Neural-network predictions for materials that may not exist (not calculations):

Calculations on HfN$_{4}$TiZr$_{2}$ [P2/m] with ML-DFT (r2SCAN) yield a DOS(E$_{F}$) of 0.356 per eV per atom.